ML-r²SCAN+rVV10 gives the monoclinic HfS$_{3}$(001)/cubic RuS$_{2}$(100) interface an interface dipole of -0.04 eV.
ML-r²SCAN+rVV10 gives the cubic ScPd$_{3}$(111)/rhombohedral GeTe(11-20) interface an interface dipole of -0.05 eV.
ML-r²SCAN+rVV10 predicts that the cubic MgAu(110)/cubic InP(100) interface has an interface dipole of -0.80 eV.
ML-r²SCAN+rVV10 gives the monoclinic Ta$_{2}$Te$_{3}$(20-1)/cubic SrTe(100) interface an interface dipole of 0.36 eV.
ML-r²SCAN+rVV10 gives the TiSi$_{2}$(021) (Cmcm)/monoclinic BaTi$_{2}$O$_{5}$(10-1) interface an interface dipole of 0.84 eV.
ML-r²SCAN+rVV10 gives the monoclinic Nb$_{2}$O$_{5}$(111)/hexagonal WSe$_{2}$(0001) interface an interface dipole of 0.29 eV.
ML-r²SCAN+rVV10 predicts that the spinel MgIn$_{2}$S$_{4}$(100)/cubic ZrO$_{2}$(111) interface, lattice match 2 has an interface dipole of 0.85 eV.
ML-r²SCAN+rVV10 predicts that F-43m AlAs(100) on P63/mmc LiO(10-10) has an interface dipole of 2.71 eV.
ML-r²SCAN+rVV10 predicts that the hexagonal Nb$_{2}$AlC(0001)/tetragonal InGaAs$_{2}$(112) [zincblende (110)] interface has an interface dipole of 0.49 eV.
ML-r²SCAN+rVV10 gives the cubic CdSe(111)A/rhombohedral Bi$_{2}$GeTe$_{4}$(0001) interface an interface dipole of 0.42 eV.
ML-r²SCAN+rVV10 predicts that the cubic InSb(111)B/ilmenite-type CaSnO$_{3}$(0001) interface has an interface dipole of 2.92 eV.
ML-r²SCAN+rVV10 gives P41212 TeO2(100) on P63/m Ca5P3O12F(11-20) an interface dipole of 0.20 eV.
ML-r²SCAN+rVV10 predicts that the fcc Al(110)/cubic Li$_{3}$Sb(111) interface has an interface dipole of 1.55 eV.
ML-r²SCAN+rVV10 predicts that the orthorhombic Sr$_{3}$Sn$_{2}$O$_{7}$(100)/monoclinic YTaO$_{4}$(010) interface has an interface dipole of -2.23 eV.
ML-r²SCAN+rVV10 gives the tetragonal CuGaSe$_{2}$(101)/zinc-blende AlSb(110) interface an interface dipole of 0.17 eV.
ML-r²SCAN+rVV10 gives the fcc Pd(100)/cubic BeSe(110) interface an interface dipole of 0.30 eV.
ML-r²SCAN+rVV10 predicts that C2/m Lu2Si2O7(010) on F-43m SiGe(110) has an interface dipole of -2.20 eV.
ML-r²SCAN+rVV10 predicts that the orthorhombic BaTiO$_{3}$(100)/rhombohedral CsICl$_{2}$(12-32) interface has an interface dipole of 0.00 eV.
ML-r²SCAN+rVV10 predicts that Fm-3m SrCl2(111) on F-43m BeS(100), fit 3 has an interface dipole of -0.76 eV.
ML-r²SCAN+rVV10 predicts that R-3 MgTiO3(01-12) on R3m MoS2(0001) has an interface dipole of 0.05 eV.
ML-r²SCAN+rVV10 gives the cubic AlP(100)/tetragonal LaOF(101) interface, lattice match 2 an interface dipole of 1.92 eV.
ML-r²SCAN+rVV10 gives Pm-3m NdHg(110) on Pm-3m RbCaF3(110) an interface dipole of 1.21 eV.
ML-r²SCAN+rVV10 gives Fm-3m Ag(110) on 4H SiC(10-10) an interface dipole of -0.91 eV.
ML-r²SCAN+rVV10 gives the cubic RhSi(100)/rhombohedral Sr$_{2}$NI(10-11) interface an interface dipole of 1.66 eV.
ML-r²SCAN+rVV10 predicts that the tetragonal TiAlN$_{2}$(001) [rock salt (100)]/cubic BaSnO$_{3}$(100) interface, lattice match 3 has an interface dipole of -1.50 eV.
ML-r²SCAN+rVV10 gives P63/mmc NiSb(0001) on R-3m NaYS2(0001) an interface dipole of 2.92 eV.
ML-r²SCAN+rVV10 gives the hexagonal WC(10-10)/antifluorite K$_{2}$Te(110) interface, lattice match 2 an interface dipole of 2.84 eV.
ML-r²SCAN+rVV10 predicts that Pm-3m SrTl(110) on P4mm BaTiO3(110) has an interface dipole of -0.77 eV.
ML-r²SCAN+rVV10 gives the orthorhombic Rb$_{2}$P$_{3}$(111)/tetragonal AgInS$_{2}$(101) interface an interface dipole of -2.54 eV.
ML-r²SCAN+rVV10 gives the trigonal MgI$_{2}$(0001)/cubic InP(110) interface an interface dipole of -0.26 eV.
ML-r²SCAN+rVV10 predicts that the fcc Ni(100)/tetragonal CuInS$_{2}$(110) interface has an interface dipole of 0.30 eV.
ML-r²SCAN+rVV10 gives Fm-3m ScSe(100) on P-4m2 Ga2AsP(100) [zincblende (110)] an interface dipole of -1.60 eV.